Surrogate-model predictions

Compound & Space group & System & Functional & Remark & Result \\
\hline
bulk hexagonal BN & - & complex of Sc at a B site and a Cu interstitial & estimated HSE06 & shallow levels aren't counted & transition level above valence band (+2/+1) 0.71 eV \\
AlAs & F-43m & interstitial P diffusion, zinc-blende, charge 0 & ML-r2SCAN & - & diffusion barrier 0.98 eV \\
bixbyite In2O3 & - & missing O atom beside Zn substituting for In & surrogate HSE06 & - & complex binding energy, Zn_In(-1) + v_O(+2) → Zn_In–v_O(+1) 1.44 eV \\
zinc-blende InP & - & phosphorus in place of one indium atom paired with an extra, interstitial manganese atom & ML-estimated HSE06 & shallow levels aren't counted & +1/0 level below the conduction band minimum 0.21 eV \\
In0.5Ga0.5As, with In and Ga in alternate (001) planes (the real alloy is mostly random) & - & interstitial Be atom in the first coordination shell of the Br-on-As substitution & ML-predicted HSE06 & - & binding energy (attraction positive) for Br_As(+2) + Be_i(+2) + 2 e⁻ → Br_As–Be_i(+2) -0.47 eV \\
HfSiO4 & - & interstitial Bi atoms with charge +3, zircon-type & ML-estimated HSE06 & - & migration barrier 1.12 eV \\
α-Al2O3 & - & single O interstitial in the first coordination shell of an extra Be atom between lattice sites & ML-predicted HSE06 & - & complex binding energy for total charge +2 0.43 eV \\
HfO2 & Pca21 & N_i with charge -3, polar orthorhombic & estimated r2SCAN & - & kinetic barrier to long-range diffusion 1.3 eV \\
hexagonal GaN & - & nearest-neighbor pair of K in place of one Ga atom and C on the N site & surrogate HSE06 & shallow levels aren't counted & transition level below conduction band (+2/+1) 2.27 eV \\
HfZrO4 & Pc & complex of Ta on the Zr sublattice and H at an interstitial site at nearest-neighbour separation, an ordered alloy & surrogate HSE06 & shallow levels aren't counted & energy of the -1/-2 transition below the conduction band bottom 0.56 eV \\
diamond-cubic Ge & - & Mg in place of one Ge atom paired with Zn on the Ge site & ML-predicted HSE06 & - & binding energy for Mg_Ge(-2) + Zn_Ge(-2) + h⁺ → Mg_Ge–Zn_Ge(-3) -0.75 eV \\
β-SiC & - & interstitial Be next to interstitial Li & estimated HSE06 & - & binding energy (positive if they attract) (Be_i(0) + Li_i(+1) → Be_i–Li_i(+1)) 0.45 eV \\
CaF2 & Fm-3m & P_Ca-P_Ca pair & ML-HSE06 & - & binding energy evaluated at the conduction band's bottom 0.5 eV \\
zinc-blende CdTe & - & Ag_Cd-As_Te complex & ML-estimated HSE06 & - & binding energy for Ag_Cd(-1) + As_Te(+1) → Ag_Cd–As_Te(0) 0.57 eV \\
NiSi2 & Fm-3m & Sr_Ni-V_Ni pair, fluorite-type & ML-r2SCAN & - & migration enthalpy 2.97 eV \\
zinc-blende GaP & - & Cl on P's site next to interstitial Be & ML-predicted HSE06 & - & binding energy when E_F lies at the valence band's top -1.77 eV \\
zircon, ZrSiO4 & - & interstitial O immediately neighbouring Ag at a site normally held by Zr & ML-estimated HSE06 & shallow levels aren't counted & -3/-5 level below the conduction band minimum 2.35 eV \\
rutile GeO2 & - & F on O's site next to interstitial C & surrogate HSE06 & shallow levels aren't counted & ε(+5/+3) above the valence band maximum 0.91 eV \\
β-Ga2O3 & - & interstitial N atom immediately neighbouring Zr substituting for Ga & surrogate HSE06 & - & binding energy of the neutral pair 2.34 eV \\
cubic BAs & F-43m & Ge_B-Na_i pair & ML-HSE06 & shallow levels aren't counted & location of ε(+2/0) above the valence band edge 1.61 eV \\
monoclinic ZrO2 & P21/c & nearest-neighbour pair of W at a site normally held by Zr and F on the O sublattice & ML-predicted HSE06 & - & stabilization energy of the pair in F_O(0) + W_Zr(-1) + e⁻ → F_O–W_Zr(-2) 0.39 eV \\
GaSb & - & vanadium in an interstitial position complexed with Cu in an interstitial position & estimated HSE & - & E_b (neutral defects, positive = bound) 0.37 eV \\
SiGe, ordered as zinc blende (the real alloy is random) & - & Si at an interstitial site adjacent to the Zn_Ge substitutional defect & estimated HSE06 & shallow levels aren't counted & +1/0 thermodynamic level (from VBM) 0.13 eV \\
wurtzite ZnO & - & Cl at an interstitial site as a nearest neighbour of the F interstitial & estimated HSE06 & - & binding energy (positive if they attract) (Cl_i(+1) + F_i(-1) → Cl_i–F_i(0)) 0.96 eV \\
SiO2 & P3221 & +1 state of mobile interstitial Cr, α-quartz & surrogate r2SCAN & - & migration barrier 0.4 eV \\
β-Si3N4 & - & vacant silicon site beside yttrium substituting for silicon & ML-predicted HSE06 & - & charge-conserving binding energy for Y_Si(-1) + v_Si(0) → Y_Si–v_Si(-1) 1.99 eV \\
C & Fd-3m & nearest-neighbour pair of As at a site normally held by C and an interstitial Be atom & ML-predicted HSE06 & - & neutral binding energy 0.92 eV \\
romarchite (SnO) & - & B-on-Sn substitution immediately neighbouring a single Al atom replacing Sn & ML-estimated HSE06 & shallow levels aren't counted & +2/+1 level, VBM-referenced 0.12 eV \\
TiC & Fm-3m & Cr_Ti-V_Ti pair, rock-salt & ML-r2SCAN & - & long-range migration barrier 5.27 eV \\
zinc-blende GaAs & - & first-neighbour pair formed by the Fe interstitial and one K atom in place of a host Ga atom & ML-HSE06 & shallow levels aren't counted & (0/-1) level measured from the valence band maximum 0.38 eV \\
rutile TiO2 & - & Sr atom occupying a Ti site beside F on the O site & ML-estimated HSE06 & shallow levels aren't counted & +1/-1 charge-state transition energy above the VBM 0.71 eV \\
2H-MoS2 & P63/mmc & complex of carbon on the sulfur site and a K_i interstitial & estimated HSE06 & - & binding energy (positive if they attract) (C_S(-1) + K_i(+1) → C_S–K_i(0)) 0.73 eV \\